Rough figures, taken from calculations and perturbed at random.

For PdCu3 on GaN(000-1) (remark: this method failed its lab check), approximate r2SCAN with HSE06 band edges gives the electron barrier height as 1.71 eV.
The approximate r2SCAN+rVV10 with HSE06 band edges functional places the electron barrier height for a TiGe₂(001)/ZnTe(110) stack (remark: this method failed a lab check: a barrier's change between two metals on one substrate) at about 0.6 eV.
Note on a Mg(101̄1)/ZrSiO₄(110) stack (remark: this method failed a lab check: a barrier's change between two metals on one substrate): electron barrier height with approximate r2SCAN+rVV10 with HSE06 band edges is 1.65 eV.
System: a film of Al(001) on CaF₂(111); functional: approximate r2SCAN+rVV10 with HSE06 band edges; electron barrier height: 3.50 eV.
The electron barrier height that approximate r2SCAN+rVV10 with HSE06 band edges assigns to a NiSb(101̄1)/WS₂(0001) stack (remark: this method failed a lab check: a barrier's change between two metals on one substrate) is about 1.0 eV.
The predicted electron barrier height for Al3Sc(111) on BaO-ended BaZrO3(001) (cubic perovskite structure), using approximate r2SCAN+rVV10 with HSE06 band edges, is about 1.1 eV.
Within approximate r2SCAN+rVV10 with HSE06 band edges, the electron barrier height for Co(0001) on Ti-ended CaTiO3(010) (orthorhombic perovskite structure) comes to about 0.73 eV.
Method: approximate r2SCAN with hybrid band edges; property: electron injection barrier; structure: a Si channel with an amorphous La₀.₇B₀.₃O₁.₅ dielectric (remark: a learned potential made the glass; this method failed its lab check); value: 2.4 eV.
Estimated electron barrier height for TaB₂ on top of InAs(001) (remark: this method failed a lab check: a barrier's change between two contacts on one III–V crystal; this method failed a lab check: a barrier's change between two nitrides or other such compounds on Si or Ge) (approximate r2SCAN with HSE06 band edges): about -0.31 eV.
For Sc₅Sn₃ on top of InAlP₂(001) (remark: this method failed its lab check), the approximate r2SCAN with HSE06 band edges electron barrier height is about 1.14 eV.
Modelling TiNi2Ga on SiGe(110) (remark: this method failed its lab check) with approximate r2SCAN with HSE06 band edges, one finds that the electron barrier height is about 0.1 eV.
Within the approximate r2SCAN+rVV10 with HSE06 band edges approximation, the electron barrier height for Pm-3m Cu3Au(111) on P63/mmc MoSe2(0001) (remark: this method failed a lab check: a barrier's change between two metals on one substrate) takes the value about 0.8 eV.
Next is a TaN(101̄0) (P6̄m2)/SiGe(110) stack (remark: this method failed a lab check: a barrier's change between two metals on one substrate), where approximate r2SCAN+rVV10 with HSE06 band edges puts the electron barrier height at 0.1 eV.
For In(101) on YF3(010) (β-YF3 structure), the approximate r2SCAN+rVV10 with HSE06 band edges electron barrier height is 3.75 eV.
Property: electron barrier height; system: RuO₂ on top of InP(001) (remark: this method failed a lab check: a barrier's change between two contacts on one III–V crystal; this method failed a lab check: a barrier's change between two nitrides or other such compounds on Si or Ge); approximate r2SCAN with HSE06 band edges value: about -0.5 eV.
